According to ML-r2SCAN+rVV10, quasi-harmonic to first order, Ti3Si (#221) has an αV/3 at 300 K (r2SCAN) of 8.2 ppm/°C.

At the ML-DFT (r2SCAN) level, CaNi9Zn2 (#127) shows an orientation-averaged linear expansion coefficient α(300 K) of 12.3 ppm/°C.

According to ML-r2SCAN, quasi-harmonic to first order, Al2Cu4Si3Ni15 (#139) has an αV/3 at 300 K (r2SCAN) of 11.4 ppm/°C.

According to ML-DFT (r2SCAN), Sc6CuAl5 (#65) has an orientation-averaged linear expansion coefficient α(300 K) of 11.8 ppm/°C.

At the ML-r2SCAN, quasi-harmonic to first order level, Ti2Sc4C5 (#166) shows an αV/3 at 300 K (r2SCAN) of 7.3 ppm/°C.

At the ML-r2SCAN, quasi-harmonic to first order level, Zn3MoO6 (#148) shows an αV/3 at 300 K (r2SCAN) of 12.5 ppm/°C.

At the ML-r2SCAN, quasi-harmonic to first order level, strontium ferrate(VI) (#141) shows an αV/3 at 300 K (r2SCAN) of 6.7 ppm/°C.

According to ML-r2SCAN, quasi-harmonic to first order, SnTi5S4 (C2/m) has an αV/3 at 300 K (r2SCAN) of 12.1 ppm/°C.